Surrogate-model predictions

- β-Co(110) covered by TiSe(10-10): ML-estimated r²SCAN+rVV10 work of interfacial separation 2.82 J/m^2
- CoSi(110) covered by IrSi(101): ML-estimated r²SCAN+rVV10 work of interfacial separation 3.25 J/m^2